Estimates, from a fitted model

Columns: ML-estimated band gap [electron volts]; ML-estimated thermal conductivity λ [W/mK]; ML-estimated coefficient of thermal expansion [ppm/°C]; ML-estimated enthalpy of formation [eV/atom]; ML-estimated highest zone-centre phonon frequency [cm⁻¹]
AlAs0.1Sb0.9 1.61, 19.6, 4.3, -0.29, 347
Cs2LiBiCl6 3.47, 0.393, 35, -1.8, 291
Na5Mn2Cd3As5 0.67, 1.73, 23, -0.48, 240
cubic Te0.97PbI0.03 (Fm-3m, #225) 0.32, 1.85, 21, -0.37, 34.0
EuYb2ZnO5 3.34, 3.16, 10, -3.2, 629
hexagonal Sc0.87Al0.13N (P6_3mc, #186) 1.96, 7.3, 9, -2.0, 699
Eu2HgGe2S6O 2.17, 0.99, 11, -1.3, 579
In0.89Ga1.11BeSe4 2.54, 2.52, 9, -0.77, 470
LaTm0.9Nd0.1S3 2.21, 1.22, 12, -2.4, 335
Sr5Ag6Ge3Te2S12 2.07, 0.440, 13, -1.0, 395
InP0.95Sb0.05 1.23, 20.9, 4.7, -0.33, 322
orthorhombic SrLaSe3 (P2_12_12_1, #19) 1.75, 0.96, 14, -2.1, 212
BiCe2S7SnTl 1.43, 0.57, 13, -1.3, 344
SrMg2Bi2 0.44, 3.82, 15, -0.68, 223
Sn0.9Sb0.1N2 1.93, 26.6, 6.3, 0.21, 968
CsAg5S3 1.26, 0.228, 26, -0.39, 287
Sm2Zr2SiO9 5.22, 1.93, 7.2, -3.7, 923
OsBr4 1.22, 1.41, 29, -0.31, 288
rhombohedral Sr3SmGaS6 (R-3c, #167) 2.95, 0.83, 14, -2.1, 372
RuO1.98Se0.02 0.59, 28.4, 6.4, -1.1, 722
Ba0.9Cd0.1S 3.44, 1.62, 14, -2.2, 232
Sr0.06Cu0.94C6N3ClO2 2.81, 2.75, 16, -0.01, 2291
triclinic H5Se5AgNOCl (P-1, #2) 2.35, 0.64, 26, -0.26, 2176
TeCl2 2.32, 1.22, 29, -0.51, 314
BaPr2MnSe5 1.53, 0.86, 16, -1.9, 244
cubic Na2SCl6 (Fm-3m, #225) 2.68, 0.97, 36, -1.0, 401
K2La2Zr3O10 4.88, 2.53, 10, -3.5, 766
AgTi2F7 3.11, 1.49, 14, -3.1, 645
ZrTl3.9Ag0.1S4 1.77, 0.435, 18, -0.9, 343
K2VAg2S4 1.81, 0.72, 24, -0.9, 440
Ba0.6Pb0.4HfO3 4.03, 2.32, 7.0, -3.3, 746
KYZnSe3 2.54, 1.41, 19, -1.6, 242